{"formula": "amorphous Si89Ta11 oxide", "xc": "ML-r2SCAN+rVV10", "remark": "a learned potential made the glass", "dens. [g/cm³]": 2.80}
{"formula": "glassy Si₀.₄₅Nb₀.₃₂Zr₀.₂₃Ox", "xc": "ML-r2SCAN+rVV10", "remark": "a learned potential made the glass", "dens. [g/cm³]": 3.56}
{"formula": "glassy GaSiOx (Ga:Si = 76:24)", "xc": "ML-r2SCAN+rVV10", "remark": "a learned potential made the glass", "dens. [g/cm³]": 4.35}
{"formula": "glassy Ba₀.₆₄Hf₀.₃Ti₀.₀₆Ox", "xc": "ML-r2SCAN+rVV10", "remark": "a learned potential made the glass", "dens. [g/cm³]": 6.25}
{"formula": "glassy Si₀.₅₆Nb₀.₄₄Ox", "xc": "ML-r2SCAN+rVV10", "remark": "a learned potential made the glass", "dens. [g/cm³]": 3.08}
{"formula": "glassy Hf₀.₅₅Si₀.₁₈Al₀.₁₅Zr₀.₁₂Ox", "xc": "ML-r2SCAN+rVV10", "remark": "a learned potential made the glass", "dens. [g/cm³]": 6.91}
{"formula": "glassy Si₀.₆₁Al₀.₁₆Li₀.₁₃Sr₀.₁Ox", "xc": "ML-r2SCAN+rVV10", "remark": "a learned potential made the glass", "dens. [g/cm³]": 2.61}
{"formula": "amorphous Ta91Cu9 oxide", "xc": "ML-r2SCAN+rVV10", "remark": "a learned potential made the glass", "dens. [g/cm³]": 7.47}